Properties predicted by machine learning.

amorphous Sn75Ge21Ga4 oxide by ML-r²SCAN (remark: a learned potential made the glass) → static dielectric constant ε0 13.5
glassy Se-As-Ga (36 at.% As and 12 at.% Ga, balance Se) by an ML model of a learned potential → density 4.44 g/cm3
junction between β-Al1.25Ga0.75O3 and β-Al0.25In0.25Ga1.5O3 on a (−201) β-Ga2O3 substrate by an ML model of a dielectric-dependent hybrid+SOC (remark: this method failed a lab check) → ΔEc (β-Al0.25In0.25Ga1.5O3 relative to β-Al1.25Ga0.75O3) -0.92 eV
La6Y2AlZn16Ga3Ag12 (space group P-4m2, no. 115) by ML-r²SCAN, from the Fermi surface → average Drude plasma frequency 3.75 eV